formula & space group & case & functional & electron work function [eV] \\
\hline
SrBeSi5 & P21/c & (201) surface & ML-r²SCAN & 3.91 \\
orthorhombic CaIrB2 (calcium iridium boride) & Cmcm, No. 63 & (131) slab & ML-r²SCAN & 3.71 \\
triclinic Sc8GaCS3N3 & P1, No. 1 & (01-1) slab & ML-PBEsol & 3.17 \\
CeCo3Au2 & P6/mmm & (0001) surface & ML-RPBE & 4.07 \\
hexagonal La3Mg2Mn2Ga3Au7 & P6_3/mmc, No. 194 & (10-12) slab & ML-r²SCAN & 3.61 \\
trigonal ScGaB (scandium gallium boride) & P-3m1, No. 164 & (0001) slab & ML-r²SCAN & 4.38 \\
monoclinic Fe3Al4 intermetallic & C2/m, No. 12 & (001) slab & ML-r2SCAN+rVV10 & 4.34 \\
monoclinic Ni5Si2 (nickel silicide) & C2/c, No. 15 & (010) slab & ML-r²SCAN & 4.86 \\
trigonal Ho3N2 (holmium nitride) & P-3m1, No. 164 & (10-12) slab & ML-r²SCAN & 2.54 \\
hexagonal Mg7Bi intermetallic & P-6m2, No. 187 & (21-32) slab & ML-r²SCAN & 3.72 \\
tetragonal Ti4Ni15Cu intermetallic & P4/mmm, No. 123 & (001) slab & ML-r²SCAN & 4.67 \\
monoclinic ZrHf5N6 (zirconium hafnium nitride) & C2/m, No. 12 & (10-1) slab & ML-r²SCAN & 2.09 \\
cubic AcNi4Mg intermetallic & F-43m, No. 216 & (100) slab & ML-r²SCAN & 3.48 \\
tetragonal Ru3As (ruthenium arsenide) & I4/mmm, No. 139 & (100) slab & ML-r2SCAN+rVV10 & 4.68 \\
orthorhombic Fe2MnSi (iron manganese silicide) & Ama2, No. 40 & (110) slab & ML-r²SCAN & 4.42 \\
rhombohedral Ca2RhSc3 intermetallic & R-3m, No. 166 & (11-20) slab & ML-r²SCAN & 2.93 \\